Surrogate-model predictions

- YPd3 (100)/MgF2 (100) interface: ML-r²SCAN+rVV10 (remark: this method failed a lab check: work of separation) work of separation 0.7 J/m²
- Hf (10-11)/NaCl (100) interface: ML-r²SCAN+rVV10 (remark: this method failed a lab check: work of separation) work of separation 0.55 J/m²
- LaScO3 (100)/Rb2S (110) interface: ML-r²SCAN+rVV10 work of separation 0.9 J/m²
- I4/mmm TiAl3(101) on P63mc ZnO(10-10): ML-r²SCAN+rVV10 (remark: this method failed a lab check: work of separation) work of separation 2.12 J/m²
- I41/amd MoB(001) on Pmn21 Te2SO7(010): ML-r²SCAN+rVV10 (remark: this method failed a lab check: work of separation) work of separation 0.67 J/m²
- Nb2AlC (0001)/LiC (112) interface: ML-r²SCAN+rVV10 (remark: this method failed a lab check: work of separation) work of separation 2.86 J/m²
- Sc5Si3 (0001)/Ti (0001) interface: ML-r²SCAN+rVV10 work of separation 3.68 J/m²
- ZrRu (100)/Os (0001) interface: ML-r²SCAN+rVV10 work of separation 4.82 J/m²
- CaZn2P2 (10-11)/KO (110) interface: ML-r²SCAN+rVV10 work of separation 0.8 J/m²
- NdB6 (111)/Ir (110) interface: ML-r²SCAN+rVV10 work of separation 3.51 J/m²
- Cmcm CrB(010) on Pm-3m TbMg(100): ML-r²SCAN+rVV10 work of separation 3.78 J/m²
- AuZn (110)/Na4OI2 (001) interface: ML-r²SCAN+rVV10 (remark: this method failed a lab check: work of separation) work of separation 0.41 J/m²
- BaAg2 (011)/TiAl3 (101) interface: ML-r²SCAN+rVV10 work of separation 1.79 J/m²
- P63/mmc Ru(10-10) on I4/mcm SrS2(001): ML-r²SCAN+rVV10 (remark: this method failed a lab check: work of separation) work of separation 2.95 J/m²
- Ti3AlC2 (0001)/Sm (0001) interface: ML-r²SCAN+rVV10 work of separation 2.91 J/m²
- C2/m In2Ge2O7(010) on Fm-3m HfO2(111): ML-r²SCAN+rVV10 work of separation 1.27 J/m²
- TaSi2 (0001)/RbHoSe2 (10-14) interface: ML-r²SCAN+rVV10 (remark: this method failed a lab check: work of separation) work of separation 1.02 J/m²
- PtSi (101)/Mg (0001) interface: ML-r²SCAN+rVV10 work of separation 2.49 J/m²
- TiSe2 (0001)/K2Se (111) interface: ML-r²SCAN+rVV10 (remark: this method failed a lab check: work of separation) work of separation 0.31 J/m²
- PdSi (111) with a TiAl (101) overlayer: ML-r²SCAN+rVV10 (remark: this method has passed no lab check, and failed one on pairs that react) work of separation 3.02 J/m²
- CaTi2O4 (001)/TiS2 (0001) interface: ML-r²SCAN+rVV10 (remark: this method failed a lab check: work of separation) work of separation 1.87 J/m²
- LiTaO3 (10−10) with a Zr (0001) overlayer: ML-r²SCAN+rVV10 (remark: this method failed a lab check: a work of adhesion's change between two substrates) work of separation 2.32 J/m²
- FePt (101)/V2O5 (001) interface: ML-r²SCAN+rVV10 (remark: this method failed a lab check: work of separation) work of separation 1.06 J/m²
- Cu3Al (001)/Cr3C (011) interface: ML-r²SCAN+rVV10 work of separation 4 J/m²